lead indium telluride (Pb₄InTe₅) [P-6m2, No. 187]; ML-r2SCAN; bulk resistivity at room temperature: 137 μΩ cm
intermetallic NaPd₃ [P6₃/mmc, No. 194]; ML-PBEsol with spin–orbit coupling; bulk resistivity at room temperature: 24.2 μΩ cm
La2Cu3Zn5 [P4mm]; ML-r2SCAN; bulk resistivity at room temperature: 44.0 μΩ cm
ErCr4B [P6/mmm]; ML-PBEsol; bulk resistivity at room temperature: 85 μΩ cm
Ca1 Hf3 Hg1 Ru1 Sn1 [Pnma, No. 62]; ML-r2SCAN; bulk resistivity at room temperature: 69 μΩ cm
Y3As2Se [P-3m1]; ML-r2SCAN; bulk resistivity at room temperature: 18.4 μΩ cm
CoRhBi4 [P21/c]; ML-r2SCAN; bulk resistivity at room temperature: 56 μΩ cm
Ta6In4NiH2Se13 [Cm]; ML-PBEsol; bulk resistivity at room temperature: 141 μΩ cm
intermetallic Sc₃WRe₅ [Cmmm, No. 65]; ML-PBEsol; bulk resistivity at room temperature: 33.8 μΩ cm
Zr2HfP [R-3m]; ML-r2SCAN; bulk resistivity at room temperature: 51 μΩ cm
Tm11S14 [P-1]; ML-PBEsol; bulk resistivity at room temperature: 31.8 μΩ cm
intermetallic Fe₄Co₃Pt [R-3m, No. 166]; ML-r2SCAN; bulk resistivity at room temperature: 4.39 μΩ cm
MgPdAl [Pnma]; ML-r2SCAN; bulk resistivity at room temperature: 10.5 μΩ cm
B2 HoZn; ML-r2SCAN; bulk resistivity at room temperature: 37.2 μΩ cm
Ga1 Se3 [P-6m2, No. 187]; ML-r2SCAN; bulk resistivity at room temperature: 32.8 μΩ cm
Ge1 N1 Zr2 [P4/mmm, No. 123]; ML-r2SCAN; bulk resistivity at room temperature: 29.1 μΩ cm
Si2Ni4PtPb2 [P-3m1]; ML-r2SCAN; bulk resistivity at room temperature: 17.5 μΩ cm
Ge1 Sc3 Te2 [Fddd, No. 70]; ML-r2SCAN; bulk resistivity at room temperature: 28.5 μΩ cm
tantalum diphosphide [Pnma, No. 62]; ML-r2SCAN; bulk resistivity at room temperature: 48 μΩ cm
CaZr2N3 [I4/mmm]; ML-r2SCAN; bulk resistivity at room temperature: 34.2 μΩ cm
intermetallic BaGa₂ [Imma, No. 74]; ML-PBEsol; bulk resistivity at room temperature: 53 μΩ cm
intermetallic Ti₂Rh₃Ga [P-3m1, No. 164]; ML-r2SCAN; bulk resistivity at room temperature: 117 μΩ cm
dibarium nitride [R-3m, No. 166]; ML-r2SCAN; bulk resistivity at room temperature: 73 μΩ cm
Er2NiS [Cmcm]; ML-PBEsol with spin–orbit coupling; bulk resistivity at room temperature: 46.4 μΩ cm
hafnium beryllium boride (Hf₇Be₄B₂₀) [P-4n2, No. 118]; ML-r2SCAN; bulk resistivity at room temperature: 11.6 μΩ cm
intermetallic TaPt₅ [C2/m, No. 12]; ML-PBEsol; bulk resistivity at room temperature: 26.9 μΩ cm
intermetallic CoBe₃ [I4/mmm, No. 139]; ML-r2SCAN; bulk resistivity at room temperature: 10.7 μΩ cm
intermetallic PuPd [Pnma, No. 62]; ML-r2SCAN; bulk resistivity at room temperature: 53 μΩ cm
NbAg [Cmme]; ML-r2SCAN; bulk resistivity at room temperature: 11.9 μΩ cm
intermetallic Co₂CaSn [Fm-3m, No. 225]; ML-PBEsol; bulk resistivity at room temperature: 30.4 μΩ cm
protactinium aluminum carbide (Pa₂AlC₂) [P6/mmm, No. 191]; ML-r2SCAN; bulk resistivity at room temperature: 42.4 μΩ cm
C1 Fe2 Si1 Tb1 [Cmcm, No. 63]; ML-PBEsol; bulk resistivity at room temperature: 59 μΩ cm